## double perovskite UMgSr2O6, samarium at the uranium position
ML-r2SCAN with HSE06 band edges results
remark: further charges may be stable; 4f levels left out
transition level ε(0/−) measured down from the CBM: 3.02 eV

## MgSr2TeO6 (C2/m, monoclinic), nitrogen at the oxygen position
ML-DD-RSH-CAM results
remark: further charges may be stable
transition level ε(0/−) measured down from the CBM: 2.75 eV

## Li3PSe4 (lithium tetraselenophosphate) (I-42m, tetragonal), lithium vacancy
ML-DFT-HSE06 results
remark: further charges may be stable
transition level ε(0/−) measured down from the CBM: 2.24 eV

## GaSb (gallium(III) antimonide) (P63mc, hexagonal), nickel at the gallium position
ML-DFT-HSE06 results
remark: further charges may be stable
transition level ε(0/−) measured down from the CBM: 0.66 eV

## Ca2Ge (dicalcium germanide) (Pnma, orthorhombic), calcium vacancy
ML-DFT-HSE06 results
remark: further charges may be stable
transition level ε(0/−) measured down from the CBM: 0.71 eV

## cadmium silicon diphosphide chalcopyrite, native phosphorus interstitial
ML-r2SCAN with HSE06 band edges results
remark: further charges may be stable
transition level ε(0/−) measured down from the CBM: 0.72 eV

## RbBSe3 (P21/c), interstitial H
ML-r2SCAN+rVV10 with HSE06 band edges results
remark: further charges may be stable
transition level ε(0/−) measured down from the CBM: 1.61 eV

## AgHgPO4 (P21/c), interstitial O
ML-r2SCAN with HSE06 band edges results
remark: further charges may be stable
transition level ε(0/−) measured down from the CBM: 0.79 eV

## CdGa4Sb4Se (R3m), N on Se's site
ML-DFT-HSE06 results
remark: further charges may be stable
transition level ε(0/−) measured down from the CBM: 0.78 eV

## ordered In0.5Ga0.5Se6N7 (R-3m, rhombohedral), native nitrogen interstitial
ML-DFT-HSE06 results
remark: further charges may be stable
transition level ε(0/−) measured down from the CBM: 0.95 eV

## In2CaP2 (P63/mmc, hexagonal), carbon at the phosphorus position
ML-DFT-HSE06 results
remark: further charges may be stable
transition level ε(0/−) measured down from the CBM: 1.13 eV

## CaSO4 (anhydrous calcium sulfate) (I41/a, tetragonal), hydrogen interstitial defect
ML-r2SCAN with HSE06 band edges results
remark: further charges may be stable
transition level ε(0/−) measured down from the CBM: 3.75 eV

## VF4 (Fdd2), interstitial F
ML-DFT-HSE06 results
remark: further charges may be stable
transition level ε(0/−) measured down from the CBM: 2.10 eV

## Mg2GeS4 (Pnma), Ru on Mg's site
ML-DFT-HSE06 results
remark: further charges may be stable
transition level ε(0/−) measured down from the CBM: 0.62 eV

## La3Ba6C6Cl2O18F15 (Pbcn, orthorhombic), sulfur at the fluorine position
ML-DFT-HSE06 results
remark: further charges may be stable
transition level ε(0/−) measured down from the CBM: 3.91 eV

## Ga2Se3 (gallium sesquiselenide) (Cc, monoclinic), magnesium at the gallium position
ML-r2SCAN with HSE06 band edges results
remark: further charges may be stable
transition level ε(0/−) measured down from the CBM: 1.72 eV

## ordered AlSb0.75As0.25 (P-43m, cubic), magnesium at the aluminum position
ML-DFT-HSE06 results
remark: further charges may be stable
transition level ε(0/−) measured down from the CBM: 1.36 eV

## SrAu2O4 (I41/a), C on O's site
ML-r2SCAN with HSE06 band edges results
remark: further charges may be stable
transition level ε(0/−) measured down from the CBM: 0.79 eV

## Mg2BaSb2 (P-3m1, trigonal), potassium at the barium position
ML-DFT-HSE06 results
remark: further charges may be stable
transition level ε(0/−) measured down from the CBM: 1.36 eV

## MgGeN2 (magnesium germanium nitride) (I-42d, tetragonal), germanium on the nitrogen site
ML-DFT-HSE06 results
remark: further charges may be stable
transition level ε(0/−) measured down from the CBM: 1.14 eV

## Na5Ho4Si4O16F (I-4), F vacancy
ML-DFT-HSE06 results
remark: further charges may be stable; 4f levels left out
transition level ε(0/−) measured down from the CBM: 0.62 eV

## Ag4InZnLu3Te9 (P-1, triclinic), tellurium vacancy
ML-r2SCAN+rVV10 with HSE06 band edges results
remark: further charges may be stable
transition level ε(0/−) measured down from the CBM: 0.21 eV

## BiI3 (bismuth(III) iodide) (R-3, rhombohedral), lead at the bismuth position
ML-DD-RSH-CAM results
remark: further charges may be stable
transition level ε(0/−) measured down from the CBM: 2.42 eV

## chalcopyrite silver aluminum ditelluride, astatine at the tellurium position
ML-r2SCAN+rVV10 with HSE06 band edges results
remark: further charges may be stable
transition level ε(0/−) measured down from the CBM: 0.48 eV

## RbTaO3 (rubidium tantalate) (C2/m, monoclinic), tin at the tantalum position
ML-DD-RSH-CAM results
remark: further charges may be stable
transition level ε(0/−) measured down from the CBM: 4.46 eV

## Mg3HgTe4 (P-43m), Se on Te's site
ML-r2SCAN+rVV10 with HSE06 band edges results
remark: further charges may be stable
transition level ε(0/−) measured down from the CBM: 0.01 eV

## Y3O7As (R3m, rhombohedral), native oxygen interstitial
ML-r2SCAN with HSE06 band edges results
remark: further charges may be stable
transition level ε(0/−) measured down from the CBM: 3.31 eV

## Y2Si2O7 (YPS) (P21/m, monoclinic), magnesium at the yttrium position
ML-DFT-HSE06 results
remark: further charges may be stable
transition level ε(0/−) measured down from the CBM: 5.67 eV

## AsSe2 (C2), P on Se's site
ML-DD-RSH-CAM results
remark: further charges may be stable
transition level ε(0/−) measured down from the CBM: 1.24 eV

## InMg2SbN4 (Pmn21, orthorhombic), cobalt at the antimony position
ML-DFT-HSE06 results
remark: further charges may be stable
transition level ε(0/−) measured down from the CBM: 0.88 eV

## SbI3 (R-3), C on Sb's site
ML-r2SCAN+rVV10 with HSE06 band edges results
remark: further charges may be stable
transition level ε(0/−) measured down from the CBM: 1.77 eV